Surrogate-model predictions

P63/mmc CuS(0001) on Pnma Ir2Si(001) | surrogate r2SCAN+rVV10 | interface separation energy: 2.16 J m⁻²
monoclinic LuTaO4(11-1) grown on cubic OsSi(100) | surrogate r2SCAN+rVV10 | interface separation energy: 1.45 J m⁻²
Sc(0001) on AlN(11−20) (wurtzite structure) | surrogate r2SCAN+rVV10 (remark: this method failed its lab check) | work of interfacial separation per unit area: 2.8 J m⁻²
Pnma K2SO4(100) on R3m MoS2(0001) | surrogate r2SCAN+rVV10 | interface separation energy: 0.2 J m⁻²
D019 Ti3Al(10-10) grown on B1 MgO(100) | surrogate r2SCAN+rVV10 (remark: this method failed a lab check: work of separation) | interface separation energy: 1.7 J m⁻²
I4/mmm MoSi2(001) on Fm-3m NiSi2(111) | surrogate r2SCAN+rVV10 | interface separation energy: 2.47 J m⁻²
orthorhombic CsS(010) grown on cubic KCl(100) | surrogate r2SCAN+rVV10 | interface separation energy: 0.16 J m⁻²
cubic Laves phase YRh2(111) grown on rhombohedral RbTmS2(0001) | surrogate r2SCAN+rVV10 (remark: this method failed a lab check: work of separation) | interface separation energy: 0.42 J m⁻²
tetragonal YB4(100) grown on SnSe(100) (Pnma) | surrogate r2SCAN+rVV10 (remark: this method failed a lab check: work of separation) | interface separation energy: 1.19 J m⁻²
Cu3Au-type HfIr3(100) grown on Nowotny–Juza LiZnP(110) | surrogate r2SCAN+rVV10 (remark: this method failed a lab check: work of separation) | interface separation energy: 3.75 J m⁻²
oP10-CrB4(101) grown on tetragonal ZrSiSe(001) | surrogate r2SCAN+rVV10 | interface separation energy: 0.78 J m⁻²
tetragonal MoSi2(001) grown on hexagonal CrSi2(10-10) | surrogate r2SCAN+rVV10 (remark: this method failed a lab check: work of separation) | interface separation energy: 3.35 J m⁻²
orthorhombic Ni2Si(001) grown on monoclinic Ni3Sn4(001) | surrogate r2SCAN+rVV10 | interface separation energy: 2.73 J m⁻²
rhombohedral CsICl2(01-12) grown on trigonal BaMg2Bi2(0001) | surrogate r2SCAN+rVV10 | interface separation energy: 0.31 J m⁻²
tetragonal NbAs(101) grown on WC-type ZrTe(11-20) | surrogate r2SCAN+rVV10 | interface separation energy: 1.85 J m⁻²
monoclinic Ni3Sn4(001) grown on cubic BaSnO3(110) | surrogate r2SCAN+rVV10 (remark: this method failed a lab check: work of separation) | interface separation energy: 1.25 J m⁻²
tetragonal MoSi2(001) grown on monoclinic La2SiO5(010) | surrogate r2SCAN+rVV10 (remark: this method failed a lab check: work of separation) | interface separation energy: 1.36 J m⁻²
cubic NbO(100) grown on trigonal SrMg2N2(0001) | surrogate r2SCAN+rVV10 (remark: this method failed a lab check: work of separation) | interface separation energy: 2.01 J m⁻²
orthorhombic CoGe2(110) grown on trigonal TiS2(0001) | surrogate r2SCAN+rVV10 (remark: this method failed a lab check: work of separation) | interface separation energy: 1.25 J m⁻²
tetragonal TaP(103) grown on cubic BeS(110) | surrogate r2SCAN+rVV10 (remark: this method failed a lab check: work of separation) | interface separation energy: 0.49 J m⁻²
Cmcm Nb2B3(010) on Pm-3m MgAu(110) | surrogate r2SCAN+rVV10 | interface separation energy: 2.85 J m⁻²
bcc Cs(110) grown on hexagonal YB2(10-11) | surrogate r2SCAN+rVV10 | interface separation energy: 0.68 J m⁻²
Cd(0001)/Si3N4(10−10) (β-silicon nitride type) | surrogate r2SCAN+rVV10 (remark: this method failed its lab check) | work of interfacial separation per unit area: 0.77 J m⁻²
hexagonal close-packed Lu(10-10) grown on tetragonal Zr2Ni(101) | surrogate r2SCAN+rVV10 | interface separation energy: 2.93 J m⁻²